- Fe2AlSn4 (space group R-3m): ML-DFT-r2SCAN daylight through a 10 nm film 17.0 %
- tetragonal Pt3CaAs (space group P4/nmm): ML-DFT-r2SCAN daylight through a 10 nm film 22.2 %
- tetragonal In4Ir3NiBa2 (space group P-4m2): ML-DFT-r2SCAN daylight through a 10 nm film 26.7 %
- rhombohedral Co12YB6 (space group R-3m): ML-DFT-r2SCAN daylight through a 10 nm film 22.4 %